Estimates, from a fitted model

Columns: ML-estimated resistivity ρ [μΩ cm]; ML-estimated coefficient of linear thermal expansion [10⁻⁶/K]; ML-estimated formation enthalpy [eV atom⁻¹]; ML-estimated compression modulus [GPa]; ML-estimated isotropic shear modulus [gigapascals]
KO₆Ru₂ (Fd-3m, No. 227) is 403 10 -1.2 112 47
B₆Pt is 64 6.2 -0.12 232 130
Nb₂S₂P is 140 10 -1.2 81 48
CsFe₂P₂ (cesium iron phosphide) is 222 17 -0.57 48.5 36
intermetallic CeFeSn is 212 14 -0.50 69 35
TlNi₂Te₂ (thallium nickel telluride) is 66 19 -0.22 42.7 18
TlSb₂ (thallium antimonide) is 142 17 -0.03 32.7 14
Gd₄P₃ (gadolinium phosphide) is 204 12 -1.5 81 41
intermetallic Zr₂W is 52 6.6 -0.04 130 38
MnCr₂Te₄ (manganese chromium telluride) (C2/m, No. 12) is 756 13 -0.43 40.6 25
ordered Ti₀.₅Zr₀.₅Ta₀.₅Nb₀.₅C₂ is 54 7.6 -0.9 269 200
Cu2As2Os is 137 13 -0.08 129 46
intermetallic CeAl₆ is 29.5 14 -0.31 81 48
DySc₃Fe₄Si₅ (dysprosium scandium iron silicide) is 149 11 -0.70 132 78
MnGa12 (I4/mmm) is 31.1 21 -0.08 68 34
SmB₂Ru₂ is 53 7.0 -0.54 174 67
WSiAs (P4/nmm, No. 129) is 109 7.4 -0.24 189 130
Sm(VGe)₂ is 95 11 -0.61 108 68
Sm6Cd23 is 32.8 18 -0.31 56 25
Dy₉Cr₃Si (dysprosium chromium silicide) is 260 11 -0.19 56 29
Y2Ir2Sn (P42/mnm) is 63 10 -0.8 123 44
HfTeAl₄ is 47.3 12 -0.39 74 42
MoPtTe5 is 71 15 -0.22 39.7 22
Al₂W₃C (aluminum tungsten carbide) is 166 7.2 -0.13 258 90
CaAl3B2 is 42.5 11 -0.30 94 61
Yb₀.₇₅Zr₀.₂₅B₂ (ytterbium zirconium boride) is 50 8.0 -0.70 185 130
intermetallic Nb₂Rh₂In (P4₂/mnm, No. 136) is 90 9 -0.42 196 70
HfTiMo is 45.6 7.5 -0.12 140 45